Rough figures, taken from calculations and perturbed at random

Ge, F–O defect pair (F$_{\mathrm{i}}$–O$_{\mathrm{i}}$); approximate hybrid DFT (HSE06); E$_{bind}$ (F$_{\mathrm{i}}^{+}$ + O$_{\mathrm{i}}^{0}$ → (F$_{\mathrm{i}}$-O$_{\mathrm{i}}$)$^{+}$, energy released on pairing) 1.01 eV
monoclinic HfO2 (space group P21/c), C on O's site next to N on O's site; approximate hybrid DFT (HSE06) (remark: a level of C_O–N_O may be missing); E$_{bind}$ (Fermi level at the conduction band minimum, energy released on pairing) -0.39 eV
A-type La$_{2}$O$_{3}$, Al–Sr defect pair (Al$_{\mathrm{La}}$–Sr$_{\mathrm{La}}$); approximate hybrid DFT (HSE06) (remark: the host may rearrange around Al_La–Sr_La(+1)); ε(+/0) − E$_{v}$ 0.63 eV
corundum (Al$_{2}$O$_{3}$), Ca–vacancy defect pair (Ca$_{\mathrm{Al}}$–V$_{\mathrm{O}}$); approximate hybrid DFT (HSE06) (remark: at or just beyond a band edge in HSE06); E$_{c}$ − ε(-/2-) 0.02 eV